Learned estimates of DFT results (not calculations)

| Crystal | Space group | Method | Electron density of states mass [m_e] |
|---|---|---|---|
| orthorhombic FrPuSbO6 | Imma | ML-r2SCAN+U | 2.37 |
| triclinic B12H20C20SN4O5 | P-1 | ML-r2SCAN+rVV10 | 5.1 |
| hexagonal CaGe3O4 | P-62c | ML-r²SCAN | 1.24 |
| monoclinic Sr5CaS6 | C2/m | ML-r2SCAN+rVV10 | 1.04 |